Estimates, from a fitted model

# ML-estimated band gap [eV]; ML-estimated formation enthalpy [eV/atom]; ML-estimated bulk modulus [GPa]
KS₄Tl₂V: 1.9, -0.81, 23.0
LiNbSe₂O₇: 3.8, -1.73, 38.6
potassium manganese oxide K₄MnO₄ [P-1]: 1.3, -1.76, 43.3
RuS₀.₅₇₆Se₁.₃₄₄: 1.0, -0.60, 160
BaBiTe₂.₄₃Se₀.₅₇: 0.39, -0.94, 33.4
KB3Ta1.9Nb0.1S10: 2.0, -0.86, 23.8
Ga0.9Ag0.1Sb [F-43m]: 0.60, -0.17, 54
LiBiP₂S₆: 1.9, -0.53, 28.2
Zn0.03Ba0.97Se3: 1.6, -1.20, 34.3
BiCuLa2O5: 2.1, -2.52, 93
Mn₀.₈₂Ge₀.₁₈S: 2.2, -0.85, 62
Ag2W(I2O7)2: 3.3, -0.61, 36.9
KCu₃B₂S₅ [Cmcm]: 2.9, -0.58, 48.0
BiEuTe₂O₉: 3.1, -1.73, 96
copper silver indium sulfide Cu₀.₇₃Ag₀.₂₇In₅S₈: 1.4, -0.69, 66
barium titanium zinc sulfide Ba₃TiZnS₆: 2.0, -1.95, 46.8
Na₂Ge₆O₁₃ [C2/m]: 4.9, -2.02, 97
K2Lu2Ti3O10: 3.3, -3.30, 139
Ho0.8VLu0.2O4: 3.7, -3.18, 138
zirconium ytterbium manganese antimonide Zr₀.₀₅Yb₀.₉₅Mn₂Sb₂: 0.34, -0.54, 42.3
Hg0.03Co0.97TaS3: 0.34, -0.89, 55
gadolinium chromium molybdenum oxide GdCrMoO₆: 2.0, -2.67, 119
rubidium gadolinium copper selenide Rb₂.₂Gd₂Cu₁.₈Se₅: 1.9, -1.53, 33.9
tantalum chromium oxide TaCr₂O₆: 1.7, -2.57, 205
Sm₁.₉₄La₀.₀₆C₃N₆: 3.6, -0.81, 91
gadolinium bismuth cobalt oxide GdBiCo₂O₆: 1.4, -1.92, 150
As₁.₃Ga₀.₇HgSe₄: 1.7, -0.31, 30.2
ordered CuTe₀.₅S₁.₅: 1.3, -0.19, 51
InB₅H₅Br₃N: 3.6, -0.47, 12.2
barium indium telluride Ba₂In₂Te₅: 1.4, -1.14, 28.0
Sr₄Sb₂O [I4/mmm]: 1.3, -1.72, 45.8
Rb3CuS0.1O1.9: 2.1, -1.24, 28.8